A fitted model's guesses for possibly hypothetical materials (not first-principles results).

| Crystal | Symmetry | Method | Young's modulus [GPa] |
|---|---|---|---|
| MgIn₇Au₈F₄₈ | R-3 | ML-GGA-PBEsol | 43.0 |
| thallium dihydrogen arsenate | I-42d | ML-r²SCAN | 25.8 |
| Ba9In12Ag2Ir12Pd2 | P-4m2 | ML-r²SCAN | 67 |
| InSeBr₃NCl | P-1 | ML-r2SCAN+rVV10 | 16.4 |